{"compound": "Ca2CTiO6", "space_group": "Pc", "method": "ML-DFT (r2SCAN)", "RI": 1.9}
{"compound": "NiN₂O₂F₄", "space_group": "#58", "method": "ML-DFT (r2SCAN)", "RI": 1.66}
{"compound": "Co₁₀H₁₆MnN₂O₄Se₄", "space_group": "#2", "method": "ML-hybrid DFT (HSE06)", "RI": 2.3}
{"compound": "Na₇Zr₆F₃₁", "space_group": "#148", "method": "ML-r²SCAN0, of the electrons alone, at long wavelengths", "RI": 1.48}
{"compound": "Li2CdGeS4", "space_group": "Pmn21", "method": "ML-DFT (r2SCAN)", "RI": 2.1}
{"compound": "Zn₂Ni₁₁O₁₃", "space_group": "#71", "method": "ML-hybrid DFT (HSE06)", "RI": 2.2}
{"compound": "La3VAg4O12", "space_group": "R-3", "method": "ML-r²SCAN, of the electrons alone, at long wavelengths", "RI": 3.3}
{"compound": "CuNb3O8", "space_group": "P21/c", "method": "ML-r²SCANh, of the electrons alone, at long wavelengths", "RI": 2.6}
{"compound": "ThAg₂As₂", "space_group": "#164", "method": "ML-hybrid DFT (HSE06)", "RI": 3.8}
{"compound": "CoGa₃O₆", "space_group": "#146", "method": "ML-r²SCAN+U", "RI": 2.2}
{"compound": "RaAg₂GeS₄", "space_group": "#121", "method": "ML-hybrid DFT (HSE06)", "RI": 2.3}
{"compound": "Co₄Sb₂O₉", "space_group": "#165", "method": "ML-r²SCAN+U and HSE06", "RI": 2.1}